Machine-learning estimates, not calculations

ML-estimated HSE06 predicts that the Fe–Sc complex (Fe_Hf–Sc_Hf) in baddeleyite-type HfO2 (remark: shallow levels aren't counted) has a transition level above valence band (-2/-3) of 3.63 eV.